Calculated results with some random noise added

When Y on Ca's site next to interstitial H in CaF2 (space group Fm-3m) is calculated with approximate HSE06, the binding energy of the complex for neutral defects (> 0 is attractive) is 3.68 eV.

When Al on Hf's site next to F on O's site in monoclinic HfO2 (space group P21/c) is calculated with approximate HSE06 (remark: the host may rearrange around Al_Hf–F_O(+2); the host may rearrange around Al_Hf(+1)), the binding energy of the complex for Fermi level at the host's own trapped hole's level (> 0 is attractive) is -0.07 eV.

We ran approximate HSE06 on the Au-Li pair (Au<sub>Si</sub>–Li<sub>i</sub>) in silicon-I and found that its binding energy of the complex for Au<sub>Si</sub>′ + Li<sub>i</sub><sup>•</sup> + 2 e⁻ ⇌ (Au<sub>Si</sub>-Li<sub>i</sub>)′′ (> 0 is attractive) is 1.32 eV.

When the In-S pair (In<sub>Ga</sub>–S<sub>N</sub>) in wurtzite gallium nitride (space group P6<sub>3</sub>mc) is calculated with approximate HSE06, the binding energy of the complex for In<sub>Ga</sub><sup>×</sup> + S<sub>N</sub><sup>•</sup> ⇌ (In<sub>Ga</sub>-S<sub>N</sub>)<sup>•</sup> (> 0 is attractive) is -0.74 eV.